Estimates, from a fitted model

For each compound: ML-estimated formation enthalpy [eV atom⁻¹]; ML-estimated volume per atom [Å^3]
LaRu: -0.23 23.2
FeNa2S2: -1.1 20.9
CuAsO5.47Pt0.03H4: -1.1 9.76
ZnVSe3: -0.73 21.5
Al2As: -0.28 19.25
V3Ni: -0.16 13.01
NaF2: -1.9 12.47
PdSe3: -0.22 21.8
Ni2CeGa: -0.51 16.88
Lu3O4 (space group Pnma): -3.8 14.05
NaCs2CeBr6: -2.2 37.7
H4Br2O3: -0.45 14.14
Re2Tm: -0.27 18.14
As4N6O: 0.19 15.24
PtSe: -0.32 20.7
Au2NaSe2: -0.40 22.9